Predictions of a model fitted to DFT for possibly hypothetical materials (not first-principles results)

| compound | symmetry | theory | hole effective mass [mₑ] |
|---|---|---|---|
| Ra₂ScNbO₆ | Fm3̄m | ML-DFT-r2SCAN | 2.27 |